Rough figures, taken from calculations and perturbed at random

crystal, space group, case, functional, remark, result
bixbyite Y2O3, -, F_O-O_i pair, approximate HSE06, F_O–O_i(-1) has rearranged away from the named sites, complex binding energy with E_F at the conduction band's bottom 0.32 eV
wurtzite ZnO, -, Ag on Zn's site next to N on O's site, approximate HSE06, -, E_B (neutral) 0.89 eV
monoclinic HfO2, P21/c, silicon on the hafnium site next to an oxygen vacancy, approximate HSE06, -, binding energy (positive if they attract) (Fermi level at the host's own trapped hole's level) 0.58 eV
α-Al2O3, -, interstitial O beside a Cl_O substitution, approximate HSE06, -, binding energy for all-neutral constituents 4.3 eV
silicon, -, P on the Si sublattice and Sb occupying one Si site on neighbouring sites, approximate HSE06, -, binding energy of the 0 complex 0.1 eV
β-Ga2O3, -, indium on the gallium site next to a missing gallium atom, approximate HSE06, In_Ga–v_Ga can rearrange into a lower defect; the host may rearrange around v_Ga(-2); v_Ga can rearrange into a lower defect, fixed-charge binding energy for In_Ga(0) + v_Ga(-2) → In_Ga–v_Ga(-2) -0.05 eV
"Hf0.5Zr0.5O2 in hafnia's polar orthorhombic form, with Hf and Zr in alternate (001) planes", -, nearest-neighbour pair of N on the O sublattice and the Ga_Hf substitutional defect, approximate HSE06, -, binding energy (positive if they attract) (between neutral defects) 1.49 eV
zinc-blende GaAs, -, N at a site normally held by As adjacent to the O_As substitutional defect, approximate HSE06, -, charge-neutral pair binding energy 0.15 eV